# Predictions of a model fitted to DFT for real and hypothetical materials (not first-principles results)

[ML-r2SCAN+rVV10] Fm-3m Pt(110) on Imm2 Cu2GeTe3(101) (remark: this method failed a lab check): work per unit area to separate the interface into two free surfaces = 2.65 J m⁻²
[ML-DFT (r2SCAN)] CaY2Se4(111) surface (No. 10): ionization energy = 5.45 eV
[ML-DFT (r2SCAN)] AuSi2(11-2) surface (No. 12): electron work function = 4.79 eV
[ML-r2SCAN+rVV10] melt-quenched amorphous Si0.56Al0.44O0.781N0.666 (remark: a learned potential made the glass): mass density (ρ) = 2.93 g/cm3
[ML-r2SCAN+U] LaTi2O5 (No. 9): mh* = 9.2 m₀
[ML-HSE06+D3] AgInSe3 (No. 10): estimated electronic band gap = 0.00 eV
[ML-r2SCAN with HSE06 band edges] WIr3 in contact with β-Ga2O3 (-201) (remark: this method failed a lab check): n-SBH = 0.68 eV
[ML-r2SCAN+rVV10 on a learned potential's paths] Bi2Se2S (No. 166), sulfur vacancy migration, ion charge: -2, path: the easiest: Em = 1.38 eV
[an ML model of a dielectric-dependent hybrid with spin–orbit coupling] KNbO3/KNb0.25Ta0.75O3, (001) orientation, at the in-plane lattice constant of PbSn0.75Ti0.25O3 (remark: this method failed a lab check): barrier height for holes going from KNbO3 to KTa0.75Nb0.25O3 = 0.16 eV
[ML-r2SCAN+rVV10 with HSE06 band edges] Cu2ZnGeTe4 (001) (I-4)/CuInSe2 (110) (I-42d): barrier height for holes going from Cu2ZnGeTe4 to CuInSe2 = 0.41 eV
[ML-DFT (r2SCAN)] Rb3MgZrV3N8 (No. 176): mh* = 1.48 m₀
[ML-DFT (r2SCAN)] Zn3CdSe4 (No. 215) (remark: without LO-TO splitting): highest optical phonon frequency at Γ = 214 cm⁻¹
[ML-r2SCAN+rVV10 with HSE06 band edges] P42/mnm SnO2(100) on Fm-3m LiF(100): barrier height for holes going from SnO2 to LiF = 1.90 eV
[ML-r2SCAN+rVV10] amorphous Te57Sn26W10Si7 oxide (remark: a learned potential made the glass): E = 57 GPa
[ML-QSGW] Zn2Al2Te5 (No. 5): estimated electronic band gap = 3.15 eV
[ML-DFT (r2SCAN)] AgZn3GaS5(110) surface (No. 5): surface energy σ = 0.46 J m⁻²
[ML-DFT (r2SCAN)] Nb3Co3C (No. 227), single Co ↔ Nb site swap, charge: 0: total energy change on exchanging the positions of two nearby atoms = 1.31 eV
[ML-r2SCAN+rVV10] Na2MnZr2Se6 (No. 12): mh* = 2.71 m₀
[ML-DFT (r2SCAN)] Fr2ZnSe2 (Ibam): electron band mass = 0.222 m₀
[ML-r2SCAN+rVV10 with HSE06 band edges] P63/mmc Ru(10-10) on I-42d AgInSe2(110) (remark: this method failed a lab check): n-SBH = -0.33 eV
[ML-HSE06 with spin–orbit coupling] AlP0.25As0.75/GaP0.5625As0.4375, (110) orientation, at the in-plane lattice constant of GaAs (remark: this method failed a lab check): barrier height for electrons going from AlAs0.75P0.25 to GaAs0.4375P0.5625 = 0.17 eV
[ML-DFT (r2SCAN)] Hf2Ti2Al2O11 (No. 186): mh* = 3.21 m₀
[ML-r2SCAN+rVV10 with HSE06 band edges] SrP (10-10) (P-62m)/Ag5SbS4 (110) (Cmc2_1), lattice match 2: barrier height for holes going from SrP to Ag5SbS4 = 0.74 eV
[ML-r2SCAN+rVV10 with HSE06 band edges] NiSi2 (111) (Fm-3m) on a SnSe (100) (Pnma) substrate (remark: this method failed a lab check): n-SBH = 0.36 eV